Machine-learning estimates for materials that may not exist (not simulated directly)

BCoRh₂Sn (P4/mmm) by ML-r²SCAN -> resistivity times mean free path along best axis 38.0 ×10⁻¹⁶ Ω m²
As₈Ca₇KLa₂Y₁₄ (P4mm) by ML-r2SCAN+rVV10 -> resistivity times mean free path along best axis 40.2 ×10⁻¹⁶ Ω m²
AgNbNiPd₂ (I4̄m2) by ML-r²SCAN -> resistivity times mean free path along best axis 13.0 ×10⁻¹⁶ Ω m²
GaRhTa (P6̄2m) by ML-r²SCAN -> resistivity times mean free path along best axis 10.4 ×10⁻¹⁶ Ω m²
La₅Sn₂ (Cmcm) by ML-r²SCAN -> resistivity times mean free path along best axis 24.5 ×10⁻¹⁶ Ω m²
O₈Tc₂Yb (P3̄m1) by ML-r2SCAN+rVV10 -> resistivity times mean free path along best axis 126 ×10⁻¹⁶ Ω m²
AsBaCu (P6̄m2) by ML-r2SCAN+rVV10 -> resistivity times mean free path along best axis 187 ×10⁻¹⁶ Ω m²
RuTe₂Zr₆ (P6̄2m) by ML-r²SCAN -> resistivity times mean free path along best axis 7.8 ×10⁻¹⁶ Ω m²
Cr3Ni4B7 (Cmcm) by ML-r²SCAN -> resistivity times mean free path along best axis 17.5 ×10⁻¹⁶ Ω m²
Fe₈SbSi₂ (C2/m) by ML-r²SCAN -> resistivity times mean free path along best axis 11.2 ×10⁻¹⁶ Ω m²
CO₂Sc₃ (Immm) by ML-r²SCAN -> resistivity times mean free path along best axis 12.9 ×10⁻¹⁶ Ω m²
NbRh₆Ti₅ (Immm) by ML-r²SCAN -> resistivity times mean free path along best axis 13.4 ×10⁻¹⁶ Ω m²
As₃RhSc₆Tl₁₂ (P6̄2m) by ML-r²SCAN -> resistivity times mean free path along best axis 21.1 ×10⁻¹⁶ Ω m²
PdPt₂Si (Cmcm) by ML-r²SCAN -> resistivity times mean free path along best axis 10.4 ×10⁻¹⁶ Ω m²
Sc4CuTe3 (Cmmm) by ML-r2SCAN+rVV10 -> resistivity times mean free path along best axis 20.6 ×10⁻¹⁶ Ω m²
Fe₃Ni₂ (Pmna) by ML-r²SCAN -> resistivity times mean free path along best axis 7.4 ×10⁻¹⁶ Ω m²